ML estimates

Formula  Space group  Method  Remark  Result
PbZr0.25Ti0.75O3/CaZrO3 on YIn0.75Lu0.25O3(001)  -  an ML model of a dielectric-dependent hybrid with spin–orbit coupling  this method failed a lab check  E_v(PbZr₀.₂₅Ti₀.₇₅O₃) - E_v(CaZrO₃) 1.38 eV
(110)-oriented Cd1 Mg3 Te4 surface  P4̄3m  ML-r2SCAN+rVV10  -  surface energy 0.45 J m-2
La₀.₇₃Zr₀.₂₇O₁.₆₄ glass  -  ML-r2SCAN+rVV10  a learned potential made the glass  formation energy per atom -3.71 eV/atom
La3InO6  Ia-3  ML-hybrid DFT (HSE06)  -  static dielectric constant 16.2